Predictions of a model fitted to DFT.

When substitutional Li on the Mg site (LiMg) in Ba1 Mg3 Te4 in I-42m, #121 is calculated with ML-r2SCAN, against HSE06's band edges, the deepest defect level measured from the nearest band edge is 0.61 eV.
We ran ML-r²SCAN on Mn8 Ti1 in I4/mmm, #139 and found that its mass per unit volume is 6.28 g/cm³.
We ran ML-r²SCAN on C3 Cr1 Sc3 in R-3, #148 (remark: probably metallic, and in good metals electrons carry most of the heat) and found that its κL,min is 1.72 W/(m K).
When Sb4 Sc2 Sr3 in C2/m, #12 is calculated with ML-r2SCAN + spin-orbit coupling, the k-linear conduction-band spin-splitting coefficient is 0.0000 eV Å.
When YSn2Ga2 in P4/nmm is calculated with ML-r²SCAN, the ħω_p (intraband, unscreened) is 5.11 eV.
When Ba6 P1 Rh1 in R-3, #148 is calculated with ML-r²SCAN, the √⟨v_F²⟩ is 2.46 ×10⁵ m/s.
When Ga8 Ni3 Te2 in Cmmm, #65 is calculated with ML-r²SCAN, the √⟨v_F²⟩ is 6.43 ×10⁵ m/s.
When a neutral missing S atom (VS) in Au1 Nb14 S2 in R-3, #148 (S-rich) is calculated with ML-r²SCAN, the total moment difference (final − initial) is 0.00 μ_B.
When K1 Mn5 O18 Se6 in C2/c, #15 is calculated with ML-r2SCAN+U, the estimated dE_g/d ln V is 0.40 eV.
When CaTa2O4 in Cmcm is calculated with ML-r2SCAN+rVV10, the universal elastic anisotropy index is 1.31.
When As1 Br3 Sr3 in Pm-3m, #221 is calculated with ML-r2SCAN+rVV10, the estimated Eg^dir is 1.77 eV.
We ran ML-r²SCAN on Cu1 In1 Ru1 Zr2 in P4/mmm, #123 and found that its elastic modulus c13 is 100 GPa.
When Be6ZnPdN2 in P4/mmm is calculated with ML-r²SCAN, the real part of the dielectric function at 633 nm is 0.2.
We ran ML-r2SCAN and r2SCAN+rVV10 on Bi2 S2 Te1 in R3m, #160 and found that its electronic polarizability is 28.6 Å³ per formula unit.
We ran ML-r²SCAN on Ag3 Al2 Zn1 in Imma, #74 and found that its F_vib(600 K) is -184 meV atom⁻¹.
We ran ML-r²SCAN on Hf2 O16 Pr12 Te9 in Amm2, #38 and found that its Fröhlich polaron coupling constant for holes is 1.84.
We ran ML-r2SCAN + spin-orbit coupling on K2 O6 Si1 U1 in C2/c, #15 and found that its bandgap (r2SCAN, SOC included) is 2.12 eV.
When Cu4 Mo5 Ni1 in P4/mmm, #123 is calculated with ML-r²SCAN, the spectral reflectance R(λ) at 633 nm is 62.3 %.
We ran ML-r²SCAN on Ba1 Ge7 Si12 in R-3, #148 (at 300 K) and found that its lattice thermal conductivity at a grain size of 100 nm is 3.26 W/(m K).
We ran ML-r2SCAN+U on Mo1 O7 Sr3 Ti1 in I4mm, #107 and found that its elastic modulus c33 is 278 GPa.
We ran ML-r²SCAN on Bi5 Ce3 Eu2 Rh5 in Cmcm, #63 and found that its V/N is 24.5 Å^3/atom.
When Rh9Ir2Ga in P4/mmm is calculated with ML-r²SCAN, the E is 381 GPa.
When Cu1 Hf1 N1 S1 in R-3m, #166 is calculated with ML-r²SCAN, the ωLO,max at Γ is 691 cm⁻¹.
We ran ML-r²SCAN on Cu1 F6 Na2 V1 in Cc, #9 and found that its estimated dE_g/d ln V is 0.23 eV.
When K2SnP2O7 in P21/c is calculated with ML-r2SCAN + spin-orbit coupling, the spin-splitting energy ΔE (CB) is 0.0 meV.
We ran ML-r2SCAN+rVV10 on Br6 Pu1 Ti2 in C2/m, #12 and found that its VB1–VB2 splitting in the spin channel of the VBM is 0.047 eV.
When Al2 In1 Sb3 in Amm2, #38 is calculated with ML-r2SCAN+rVV10, the E is 71 GPa.
When Zn(BF4)2 in C2/m is calculated with ML-r2SCAN+U+rVV10, the elastic modulus c44 is 13.4 GPa.
We ran ML-r2SCAN+rVV10 on Ca1 Ga4 H4 O10 Sr1 in C2/c, #15 and found that its mass per unit volume is 4.08 g/cm³.
When Ba1 Mg5 Te6 in C2/m, #12 is calculated with ML-r2SCAN+rVV10, the ωLO,max at Γ is 262 cm⁻¹.
When Cu4 In1 Sc3 Sn4 in P4/mbm, #127 is calculated with ML-r²SCAN, the lowest plasmon energy is 13.7 eV.
We ran ML-r²SCAN on Mg1 N2 Pu1 in I41/amd, #141 (at 300 K) and found that its median phonon MFP for thermal transport is 75 nm.